{"formula": "HfTi3N4", "sg": "Cmmm", "xc": "ML-r2SCAN+rVV10", "reflectance at 550 nm [%]": 74}
{"formula": "Ag-Y compound AgY4", "sg": "P2/c, #13", "xc": "ML-r2SCAN", "reflectance at 550 nm [%]": 52}
{"formula": "CaYGe2", "sg": "C2/m", "xc": "ML-r2SCAN", "reflectance at 550 nm [%]": 43}
{"formula": "Ni-Rh-Pt compound NiRh2Pt5", "sg": "Fmmm, #69", "xc": "ML-r2SCAN", "reflectance at 550 nm [%]": 75}
{"formula": "CaIn2Sb2", "sg": "P63/mmc", "xc": "ML-r2SCAN+rVV10", "reflectance at 550 nm [%]": 47}
{"formula": "LaY17TaGaCo26Ir6", "sg": "I-4m2", "xc": "ML-r2SCAN", "reflectance at 550 nm [%]": 53}
{"formula": "magnesium rhodium arsenide (Mg2Rh2As)", "sg": "P4/mbm, #127", "xc": "ML-r2SCAN", "reflectance at 550 nm [%]": 51}
{"formula": "PtInAl", "sg": "P4/nmm", "xc": "ML-r2SCAN", "reflectance at 550 nm [%]": 70}
{"formula": "lanthanum nickel sodium phosphide (LaNiNaP2)", "sg": "P4/nmm, #129", "xc": "ML-r2SCAN", "reflectance at 550 nm [%]": 37}
{"formula": "Sc3CuN", "sg": "Cmcm", "xc": "ML-r2SCAN", "reflectance at 550 nm [%]": 38}
{"formula": "HfNbSi2Sb2", "sg": "P-3m1, #164", "xc": "ML-r2SCAN", "reflectance at 550 nm [%]": 50}
{"formula": "Y-Mg compound YMg3", "sg": "Pmmn, #59", "xc": "ML-r2SCAN", "reflectance at 550 nm [%]": 60}
{"formula": "HfV2Ga6Co10Ir5", "sg": "Cmmm, #65", "xc": "ML-r2SCAN", "reflectance at 550 nm [%]": 55}
{"formula": "BaSr3P2Au5", "sg": "P-6m2, #187", "xc": "ML-r2SCAN", "reflectance at 550 nm [%]": 39}
{"formula": "Sr2Ni3", "sg": "Cmce", "xc": "ML-r2SCAN", "reflectance at 550 nm [%]": 52}
{"formula": "copper zinc silicide (Cu8Zn2Si)", "sg": "C2/m, #12", "xc": "ML-r2SCAN", "reflectance at 550 nm [%]": 63}
{"formula": "Sc5ZnCu4", "sg": "P4/mmm", "xc": "ML-r2SCAN", "reflectance at 550 nm [%]": 38}
{"formula": "iron vanadium nitride (FeV6N4)", "sg": "Cmcm, #63", "xc": "ML-r2SCAN", "reflectance at 550 nm [%]": 58}
{"formula": "barium nickel germanide (Ba3Ni3Ge2)", "sg": "Cmcm, #63", "xc": "ML-r2SCAN", "reflectance at 550 nm [%]": 46}
{"formula": "zirconium palladium carbide (Zr2PdC)", "sg": "I-4, #82", "xc": "ML-r2SCAN", "reflectance at 550 nm [%]": 44}
{"formula": "yttrium aluminum gallium silicide (Y12Al2GaSi3)", "sg": "P-1, #2", "xc": "ML-r2SCAN", "reflectance at 550 nm [%]": 50}
{"formula": "BaSr4", "sg": "R-3m", "xc": "ML-r2SCAN", "reflectance at 550 nm [%]": 65}
{"formula": "Sr2Cr5Te2PdRh14", "sg": "I-4", "xc": "ML-r2SCAN", "reflectance at 550 nm [%]": 61}
{"formula": "Sc-Pd-Zn compound ScPd8Zn4", "sg": "I4/mmm, #139", "xc": "ML-r2SCAN", "reflectance at 550 nm [%]": 57}
{"formula": "strontium selenide (SrSe3)", "sg": "Immm, #71", "xc": "ML-r2SCAN+rVV10", "reflectance at 550 nm [%]": 39}
{"formula": "Hf-Nb-Al compound Hf6NbAl5", "sg": "Cmmm, #65", "xc": "ML-r2SCAN", "reflectance at 550 nm [%]": 56}
{"formula": "yttrium bismuth telluride (Y4BiTe3)", "sg": "R-3m, #166", "xc": "ML-r2SCAN+rVV10", "reflectance at 550 nm [%]": 23}
{"formula": "Ti-Pd-Zn compound TiPd4Zn3", "sg": "P2_1, #4", "xc": "ML-r2SCAN", "reflectance at 550 nm [%]": 56}
{"formula": "titanium rhodium silicide (Ti2Rh3Si2)", "sg": "R3m, #160", "xc": "ML-r2SCAN", "reflectance at 550 nm [%]": 50}
{"formula": "V-Mo-Pd compound VMoPd6", "sg": "P-6m2, #187", "xc": "ML-r2SCAN", "reflectance at 550 nm [%]": 64}
{"formula": "Ca2PtAu", "sg": "P21/m", "xc": "ML-r2SCAN", "reflectance at 550 nm [%]": 48}
{"formula": "Sr-Pd-Au-Fe compound Sr2PdAu4Fe3", "sg": "P-4m2, #115", "xc": "ML-r2SCAN", "reflectance at 550 nm [%]": 56}